A fitted model's guesses for known or invented materials (not calculations):

triclinic Ac₃Cu₃Mn₃S₁₆Sn₃ (P1), neutral vacant S site (VS), S-rich; ML-r2SCAN; defect formation enthalpy ΔH_f: 1.21 eV
(101)-oriented tetragonal Ga₁₂O₁₀S₅Sc₆Se₃ surface (P-42m); ML-r2SCAN; surface energy: 0.66 J m-2
(001)-oriented tetragonal Cu₄Fe₃Ge surface (P4/mmm); ML-r2SCAN; workfunction: 4.59 eV
(101)-oriented monoclinic SbSc₅Se₅ surface (C2/m); ML-r2SCAN+rVV10; workfunction: 3.67 eV
FrLi6PtS2O12 (P-1); ML-r2SCAN; static dielectric constant: 6.7
YZn3P3 (P63/mmc); ML-r2SCAN; m_e*: 0.50 m_0
K4Rb2Na3Ga3F18 (P-1); ML-r2SCAN; incompressibility: 41.8 GPa
Ag3AuGa (P-3m1); ML-r2SCAN; incompressibility: 105 GPa
PtP2 (P21/c), (10-1) surface, from the bulk band edges; ML-r2SCAN; IP: 5.54 eV
P-421c Pd4S(100) on P-3m1 CaZn2As2(10-11); ML-r2SCAN+rVV10 with HSE06 band edges (remark: this method failed a lab check); E_c − E_F at the interface: 0.94 eV
Tl₂O(0001) [R-3m] on ZrO₂(110) [Pca2₁], fit 4; ML-r2SCAN+rVV10 (remark: this method failed a lab check); interface separation energy: 0.54 J m-2
In₀.₃₁₂₅Ga₀.₆₈₇₅As₀.₈₁₂₅P₀.₁₈₇₅–Ga₀.₄₃₇₅Al₀.₅₆₂₅As heterointerface on GaAs(001); ML-HSE06+SOC (remark: this method failed a lab check); E_v(In₀.₃₁₂₅Ga₀.₆₈₇₅As₀.₈₁₂₅P₀.₁₈₇₅) - E_v(Al₀.₅₆₂₅Ga₀.₄₃₇₅As): 0.35 eV
orthorhombic Ca₃Fe₂Ga₄In₁₅ (Immm), neutral vacant Ca site (VCa), Ca-rich; ML-r2SCAN; defect formation enthalpy ΔH_f: 2.06 eV
Zr2ReRu (Fm-3m), (110) surface; ML-RPBE; energy of hydrogen adsorption with the revised Perdew–Burke–Ernzerhof (RPBE) functional: -1.08 eV
AgScSeS (Imma); ML-r2SCAN; formation energy: -1.33 eV atom⁻¹
CaPt4Cu (Cmmm); ML-PBEsol; predicted energy gap: 0.00 eV